Machine-learning estimates for real and hypothetical materials:

| Crystal | Symmetry | Case | Functional | Result |
|---|---|---|---|---|
| MgNa2O6SbY | Ibam, No. 72 | - | ML-r²SCAN | hole effective mass mh* 2.60 m_0 |
| V2AsTe4 | I-43m | - | ML-r2SCAN+rVV10 | hole effective mass mh* 2.20 m_0 |
| monoclinic As2Zn | - | - | ML-r2SCAN+rVV10 | hole effective mass mh* 0.34 m_0 |
| Ba7Hf6Se19 | C2/m, No. 12 | - | ML-r²SCAN | hole effective mass mh* 0.96 m_0 |
| Bi2O9RhSc3 | P-31m, No. 162 | - | ML-r²SCAN | hole effective mass mh* 2.99 m_0 |
| Al3GeMgN5 | Pmn2_1, No. 31 | - | ML-r²SCAN | hole effective mass mh* 1.90 m_0 |
| melilite-type CoGe2O7Sr2 | - | - | ML-r2SCAN+U | hole effective mass mh* 17.6 m_0 |
| Rb2AuI5 | I4mm | - | ML-r2SCAN+rVV10 | hole effective mass mh* 0.55 m_0 |
| C18H28Br2 | P-1, No. 2 | - | ML-r2SCAN+rVV10, averaged at 300 K | avg. mh* 6.0 m_0 |
| BaPdS6SrV | Cmm2, No. 35 | - | ML-r²SCAN | hole effective mass mh* 3.04 m_0 |
| CaCe2MnS5 | I4/mcm, No. 140 | - | ML-r²SCAN | hole effective mass mh* 25.8 m_0 |
| Hf22N34Ru2W | C2/c, No. 15 | - | ML-r²SCAN | hole effective mass mh* 2.87 m_0 |
| K6CoTe4 | P63mc | - | ML-r2SCAN+rVV10 | hole effective mass mh* 10.8 m_0 |
| Al2Ca3N4 | Pnna, No. 52 | - | ML-r²SCAN | hole effective mass mh* 2.30 m_0 |
| BaCl6Pd | R-3m, No. 166 | - | ML-r2SCAN+rVV10 | hole effective mass mh* 1.91 m_0 |
| CaNiSnN2 | P3221 | - | ML-r²SCAN | hole effective mass mh* 1.23 m_0 |
| Ca4Ce2O7(OH)2 | Cm | - | ML-r²SCAN | hole effective mass mh* 4.1 m_0 |
| NaCaSnCl5 | P-1 | - | ML-r2SCAN+rVV10 | hole effective mass mh* 1.54 m_0 |
| CdI2 | P4_2/nmc, No. 137 | carriers: both | ML-HSE06 with spin-orbit coupling where it matters, averaged at 300 K | HSE06 mean hole effective mass mh* 1.12 m_0 |
| Cl2HgKNO3 | P6_3/mmc, No. 194 | - | ML-r2SCAN+rVV10 | hole effective mass mh* 13.8 m_0 |
| K2EuSi4O10F | P21/m | - | ML-r²SCAN | hole effective mass mh* 20.7 m_0 |
| Cl6LaRbTl2 | R3, No. 146 | - | ML-r2SCAN+rVV10 | hole effective mass mh* 4.4 m_0 |
| FeMoO3 | C2/m | - | ML-r2SCAN+U | hole effective mass mh* 6.6 m_0 |
| C3H9GaO9 | R-3, No. 148 | - | ML-r2SCAN+rVV10 | hole effective mass mh* 11.0 m_0 |